Surrogate-model predictions for known or invented materials

When β-(Al$_{x}$Ga$_{1-x}$)$_{2}$O$_{3}$ (x = 0.375)/β-Al$_{1.5}$In$_{0.25}$Ga$_{0.25}$O$_{3}$, ($\bar{2}$01) orientation, at the in-plane lattice constant of β-Al$_{1.5}$Ga$_{0.5}$O$_{3}$ is calculated with an ML model of a dielectric-dependent hybrid + spin-orbit coupling (remark: this method failed a lab check), the hole barrier from the first layer into the second is -0.03 eV.